Calculated results with some random noise added

Within approximate hybrid DFT (HSE06), Fe migration by the interstitial mechanism in HfO2 (space group Pca21) (polar orthorhombic, charge 0, unpaired electrons: 2) is found to have a migration energy (E$_m$) parallel to [0 0 1] of 1.56 eV. A nearest-neighbor $\mathrm{Ga_{Zr}}$–$\mathrm{Ge_{Zr}}$ pair in baddeleyite (zirconium dioxide) was studied in approximate hybrid DFT (HSE06), where its E$_b$ (energy cost of separating the pair) for neutral defects equals -0.03 eV. Mg on Ga's site next to O on N's site in wurtzite GaN (space group P63mc) was studied in approximate hybrid DFT (HSE06), where its E$_b$ (energy cost of separating the pair) for neutral defects equals 4.49 eV. Within approximate hybrid DFT (HSE06), a nearest-neighbor $\mathrm{Ge_{Al}}$–$\mathrm{Ti_{Al}}$ pair in sapphire (aluminum oxide) is found to have an E$_b$ (energy cost of separating the pair) for neutral defects of -0.03 eV. Ca on Al's site next to Sc on Al's site in wurtzite AlN (space group P63mc) was studied in approximate hybrid DFT (HSE06), where its E$_b$ (energy cost of separating the pair) for neutral defects equals -0.55 eV. Within approximate hybrid DFT (HSE06), a nearest-neighbor $\mathrm{Be_{Ga}}$–$\mathrm{C_{As}}$ pair in cubic gallium(III) arsenide is found to have an E$_b$ (energy cost of separating the pair) for ($\mathrm{Be_{Ga}}$-$\mathrm{C_{As}}$)$^{2-}$ from $\mathrm{Be_{Ga}}^{-}$ + $\mathrm{C_{As}}^{-}$ of -0.55 eV.